The (110) surface of BaPa2O6 in Pnma (from the bulk band edges) was studied in ML-hybrid DFT (HSE06), where its E_vac − E_VBM equals 5.9 eV. Within ML-r2SCAN+rVV10, a film of cubic Al (111) on rhombohedral MgTiO3 (0001) (remark: this method failed a lab check) is found to have an ideal work of separation (W_sep) of 0.8 J m-2. Co3 Ni2 Pt2 in No. 12 was studied in ML-DFT (r2SCAN), where its K_0 equals 219 GPa. the As (01-12)/single-layer MoSi2N4 junction was studied in ML-r2SCAN+rVV10 with HSE06 band edges (remark: this method failed a lab check), where its Φ_Bn equals 0.8 eV. Within ML-DFT (r2SCAN), Co16Ir4Pd3Pt in Pmmm is found to have a plasma energy ħω_p of 4.6 eV. Within ML-r2SCAN+rVV10 with HSE06 band edges, a tetragonal FePt (001)/cubic CaF2 (110) stack (remark: this method failed a lab check) is found to have a Φ_Bn of 3.1 eV. LiLu2Mg2AsO4 in P-1 was studied in ML-DFT (r2SCAN), where its K_0 equals 109 GPa. the PtTc–a-Al2O3 interface was studied in ML-DFT (r2SCAN) (remark: a learned potential made the glass), where its unrelaxed W_ad equals 1.7 J m-2. Al1 Ga2 In1 O6 in No. 8 was studied in ML-r2SCAN+rVV10, averaged at 300 K, where its average hole effective mass equals 3.1 m₀. Within ML-r2SCAN with HSE06 band edges, an As_Se center in Be2 Se1 Te1 in No. 122 (in the growth environment that most promotes this defect) (remark: further charges may be stable) is found to have a formation energy ΔE_f with the Fermi level at the center of the bandgap of 0.0 eV. Within ML-r2SCAN+rVV10, a film of cubic Na (110) on tetragonal PtS (100), fit 2 (remark: this method failed a lab check) is found to have an ideal work of separation (W_sep) of 1.9 J m-2. Within ML-r2SCAN+rVV10, LiBa2O in Fm-3m is found to have an enthalpy of formation of -1.4 eV per atom. Within ML-r2SCAN+rVV10, the (010) surface of Fe1 Pt1 Sc1 in No. 63 is found to have an E_vac − E_F of 3.9 eV. a-Ge42P20Te38 (at.%) was studied in ML-r2SCAN with HSE06's shift (remark: a learned potential made the glass; this method failed a lab check), where its estimated Tauc gap energy E_T equals 0.3 eV. Co1 Fe9 Ga1 Ni13 Zr4 in No. 115 was studied in ML-r2SCAN, quasi-harmonic to first order, where its mean linear thermal expansion coefficient at 300 K from r2SCAN equals 11 10⁻⁶/K. A Nd_Sr center in Al1 B6 O18 Sc1 Sr6 in No. 148 (in the growth environment that most promotes this defect) was studied in ML-r2SCAN with HSE06 band edges (remark: further charges may be stable), where its formation energy ΔE_f with the Fermi level at the center of the bandgap equals -0.5 eV. Within ML-DFT (r2SCAN), Ge2BaTe3 in Cc is found to have an average LTC at 300 K excluding isotope scattering, from r2SCAN Boltzmann transport calculations of 0.3 W/m-K. Within ML-r2SCAN+rVV10, SrPrNi2Bi2 in F-43m (remark: 4f levels left out) is found to have an estimated VBM–CBM gap of 0.0 eV. YCo2O4 in C2/c (at 300 K) was studied in ML-DFT (r2SCAN), where its isotopically pure lattice thermal conductivity equals 14 W/m-K. N3 Nb1 Ti2 in No. 71 was studied in ML-DFT (r2SCAN), where its plasma energy ħω_p equals 7.5 eV. amorphous B76Cu24 oxide was studied in ML-r2SCAN+rVV10 (remark: a learned potential made the glass), where its density ρ equals 2.6 g/cm³. O7 S2 Sr2 in No. 74 was studied in ML-r2SCAN+U and HSE06, where its electronic part of the relative permittivity (ε_el) equals 2.6. Within ML-hybrid DFT (HSE06), Br4 In2 K1 Tl1 in No. 10 is found to have an estimated VBM–CBM gap of 2.3 eV. a-Ge12Te88 (at.%) was studied in an ML model of a learned potential, where its density ρ equals 5.6 g/cm³.